compound, space group, method, bulk modulus [GPa]
monoclinic As2S3, "Cm, monoclinic", ML-r2SCAN+rVV10, 16
RhAg2, P-3m1, ML-r2SCAN, 141
monoclinic AgGePS, "Cm, monoclinic", ML-r2SCAN, 68
tetragonal Zn2RuSc, "I4/mmm, tetragonal", ML-r2SCAN, 132